Values estimated by a neural network (not first-principles results):

- Al₂₀Zr₂Th (Fd3̄m): ML-DFT (r2SCAN) bulk modulus B 97 GPa
- Ca₃TeAsCl₇ (F4̄3m): ML-r²SCAN+rVV10 shifted to the HSE06 gap V_d 10.5
- antifluorite Na₂O(111)/trirutile MgTa₂O₆(100): ML-r²SCAN+rVV10 potential step due to the interface dipole -1.78 eV
- Au₆Pd₃Zn₂₀Zr₆Hf (P4/nmm): ML-DFT (r2SCAN) absorptive part of the interband relative permittivity at 3 eV 13.2